Estimated by a model fitted to DFT

{"formula": "argutite (GeO2)", "case": "Mn_Ge–Cr_i", "xc": "ML-HSE06", "remark": "shallow levels aren't counted", "transition level above valence band (+3/+2) [eV]": 0.97}
{"formula": "hexagonal La2O3", "sg": "P-3m1, no. 164", "case": "Al_La–C_La", "xc": "ML-estimated HSE06", "remark": "shallow levels aren't counted", "transition level above valence band (-5/-6) [eV]": 5.15}
{"formula": "zinc-blende GaP", "sg": "F-43m, no. 216", "case": "In_Ga–Cu_i", "xc": "estimated HSE06", "binding energy (positive if they attract) (Fermi level at the valence band's top) [eV]": 0.09}
{"formula": "4H-SiC", "sg": "P63mc", "case": "Au on C's site next to C on Si's site", "xc": "estimated HSE06", "binding energy (positive if they attract) (Au_C(+2) + C_Si(0) → Au_C–C_Si(+2)) [eV]": 2.05}
{"formula": "zinc-blende Si0.5Ge0.5", "sg": "F-43m, no. 216", "case": "C_Si–Ge_i, alloy in an ordered configuration", "xc": "ML-HSE06", "binding energy (positive if they attract) (C_Si(0) + Ge_i(0) → C_Si–Ge_i(0)) [eV]": 1.02}
{"formula": "wurtzite GaN", "case": "Co_i–Li_i", "xc": "surrogate HSE06", "binding energy (positive if they attract) (Co_i(+2) + Li_i(+1) → Co_i–Li_i(+3)) [eV]": -0.76}
{"formula": "CuAu-type In0.5Ga0.5As", "case": "P_Ga–Sr_Ga, alloy in an ordered configuration", "xc": "ML-HSE06", "binding energy (positive if they attract) (Fermi level at mid-gap) [eV]": 0.77}
{"formula": "periclase (MgO)", "case": "Na_Mg–Nb_Mg", "xc": "ML-estimated HSE06", "binding energy (positive if they attract) (Fermi level at the conduction band's bottom) [eV]": 0.09}
{"formula": "wurtzite ZnO", "case": "H_i–Li_i", "xc": "estimated HSE06", "binding energy (positive if they attract) (H_i(+1) + Li_i(+1) + 2 e⁻ → H_i–Li_i(0)) [eV]": -0.32}
{"formula": "ferroelectric orthorhombic HfO2", "case": "La_Hf–Be_i", "xc": "estimated HSE06", "remark": "shallow levels aren't counted", "transition level above valence band (+1/-1) [eV]": 4.42}
{"formula": "garnet Y3Al5O12", "case": "Fe diffusing interstitially, neutral charge state", "xc": "ML-predicted r²SCAN", "migration barrier [eV]": 0.49}
{"formula": "α-Al2O3", "sg": "R-3c, no. 167", "case": "complex formed by H in an interstitial position and vanadium in an interstitial position", "xc": "ML-predicted HSE06", "binding energy (positive if they attract) (H_i(0) + vanadium_i(+1) → H_i–vanadium_i(+1)) [eV]": 1.89}